# Values estimated by a neural network for possibly hypothetical materials (not first-principles results)

According to ML-r2SCAN+rVV10 with HSE06 band edges, the LaAlO3 (11−20)/Sc (0001) interface has a Schottky barrier height for electrons of 0.84 eV. According to ML-r2SCAN+rVV10, YGe (001) on top of GeSb2Te4 (0001) (remark: this method failed a lab check) has a work of separation of 0.81 J/m2. At the ML-r2SCAN+rVV10 with HSE06 band edges level, P63/mmc Tb(10-10) on R-3m CsICl2(01-12) (remark: this method failed a lab check; 4f levels left out) shows a Schottky barrier height for electrons of 1.40 eV. According to ML-r²SCAN, a (0 0 1)-oriented surface of O3SZn in Pnma, no. 62 has an E_vac − E_VBM of 6.93 eV. At the ML-HSE level, the (110) surface of KScIn2F6 in Fm-3m (from the bulk band edges) shows an E_vac − E_VBM of 6.02 eV. According to ML-r2SCAN with HSE06 band edges, LaIr2 deposited on CdS (000-1) (remark: this method failed a lab check) has a Schottky barrier height for electrons of 0.02 eV. According to ML-r2SCAN+rVV10, C15H11NO2S in P-1 has a predicted VBM–CBM gap of 2.70 eV. At the ML-r2SCAN with HSE06's shift level, amorphous La61Fe39 oxide (remark: a learned potential made the glass; this method failed a lab check) shows a predicted Tauc gap of 4.38 eV. According to ML-r2SCAN+rVV10, bilayer AgBiAs2Se6 (remark: this method failed a lab check) has a work of separation of 0.292 J/m2. According to ML-r²SCAN, Nb4YS8 (niobium yttrium sulfide) in P6_3/mmc, no. 194 has a plasma energy of 1.60 eV. At the ML model of a dielectric-dependent hybrid + SOC level, the interface of SrGeO3 with KNbO3 grown on CaZr0.75Ti0.25O3(001) (remark: this method failed a lab check) shows a conduction band lineup (second layer measured from the first layer) of 0.55 eV. At the ML-r²SCAN level, amorphous Al–Si–Ti–Sc–O–N (16.2 at.% Al, 14.9 at.% Si, 8.3 at.% Ti, 4.4 at.% Sc, 14.6 at.% O and 41.7 at.% N) (remark: a learned potential made the glass) shows an ε_s of 13.6. According to ML-r2SCAN+rVV10 with HSE06 band edges, a substitutional tantalum impurity at the gadolinium site in K2GdScS4 (potassium gadolinium scandium sulfide) in P2/m, no. 10 (remark: further charges may be stable) has an E(0/-) - E_VBM of 2.88 eV. At the ML-HSE level, a vacant nitrogen site in NaBeN (sodium beryllium nitride) in I4_1/acd, no. 142 (remark: further charges may be stable) shows an E(+/0) - E_VBM of 2.78 eV. At the ML-r2SCAN+rVV10 level, Ba2ZrO4 (110) on top of cubic C (110), coincidence cell 3 (remark: this method failed a lab check) shows a work of separation of 1.64 J/m2. According to ML-r2SCAN+rVV10, amorphous Ge72Si28 oxide (remark: a learned potential made the glass) has a ρ of 3.24 g cm⁻³. According to ML-r²SCAN, Ca3ZnGa9Ge9 in Pm has an E_f of -0.25 eV atom⁻¹. At the ML-r²SCAN level, amorphous La–Si–Ti–Al–O (15.2 at.% La, 13.4 at.% Si, 5.4 at.% Ti, 2.2 at.% Al and 63.8 at.% O) (remark: a learned potential made the glass) shows a form. energy of -3.35 eV atom⁻¹. According to ML-r2SCAN+U, Mg2F5 (magnesium fluoride) in C2/c, no. 15 has a predicted VBM–CBM gap of 2.48 eV. At the ML-r²SCAN level, a (0 0 1)-oriented surface of B2CaO6Sr2 in C2/c, no. 15 shows an E_vac − E_VBM of 4.65 eV. According to ML-r²SCAN, Fe10Ti2O19 (iron titanium oxide) in Pm, no. 6 has a r2SCAN electronic dielectric constant of 6.11. At the ML-r²SCAN level, Ag deposited on AlN (000-1) shows an interfacial energy per unit area (γ_int) of 2.18 J/m2. According to ML-r2SCAN with HSE06 band edges, Cl on O's site in AlPO4 in Pbcn (in the growth that favours it most) (remark: further charges may be stable) has a midgap formation energy of 2.91 eV. At the ML-r2SCAN and r2SCAN+rVV10 level, NaTlCa2Br6 (sodium thallium calcium bromide) in P2_1, no. 4 shows an electronic contribution to the dielectric constant of 3.25.